Calculated results with some random noise added

{"formula": "Hf0.5Zr0.5O2 in hafnia's polar orthorhombic form, with Hf and Zr in alternate (001) planes", "case": "single Sr atom replacing Hf immediately neighbouring the Sc-on-Hf substitution", "xc": "approximate HSE06", "remark": "the host may rearrange around Sc_Hf–Sr_Hf(+2); the host may rearrange around Sc_Hf(+1); the host may rearrange around Sr_Hf(+2)", "binding energy (positive if they attract) (Fermi level at the host's own trapped hole's level) [eV]": 0.03}